# Predictions of a model fitted to DFT for possibly hypothetical materials (not first-principles results)

Within ML-hybrid DFT (HSE06), a native S interstitial in Ba₅ZnS₆ [C2/m] (remark: further charges may be stable) is found to have a transition level above valence band (+1/0) of 0.49 eV.